ML estimates for known or invented materials.

| compound | method | mass per unit volume [g/cc] |
|---|---|---|
| amorphous Al0.48Si0.35La0.17O0.96N0.47 | an ML model of a learned potential | 3.67 |
| amorphous Si0.52Ta0.48O1.19N0.7 | an ML model of a learned potential | 5.22 |
| amorphous Ga54As19Sc14Y13 oxide | an ML model of a learned potential | 4.28 |
| amorphous Si47Al40La13 oxide | an ML model of a learned potential | 3.04 |